Surrogate-model predictions

## BiVO4 (010) (Pbcn)/LaBO3 (101) (Pnma) stack
ML-r2SCAN+rVV10 results
ideal work of separation: 0.96 J/m²

## TaN (10-11) (P-6m2)/YScO3 (001) (Pnma) stack
ML-r2SCAN+rVV10 results
remark: this method failed a lab check: work of separation
ideal work of separation: 2.53 J/m²

## AuSn (10-11) (P6_3/mmc)/LaOF (100) (P4/nmm) stack
ML-r2SCAN+rVV10 results
remark: this method failed a lab check: work of separation
ideal work of separation: 0.81 J/m²

## Rh (110) (Fm-3m)/KYS2 (10-14) (R-3m) stack
ML-r2SCAN+rVV10 results
remark: this method failed a lab check: work of separation
ideal work of separation: 1.52 J/m²